Ge₅Hf₃O₂₀Si₂ (Cmm2), (110)-oriented surface by ML-r2SCAN → γ_surf 1.17 J m-2
interface between YIr₂ and GaSb(110) by ML-r2SCAN → areal energy density of the interface 0.41 J m-2
Fddd TiSi2(010) on Fm-3m TiN(100) by ML-r2SCAN+rVV10 (remark: this method failed a lab check) → separation work 1.62 J m-2
Sn2Pd3Se8 (Pbam), Se vacancy by ML-DD-RSH-CAM (remark: further charges may be stable) → (0/1+) donor level above the valence band 0.34 eV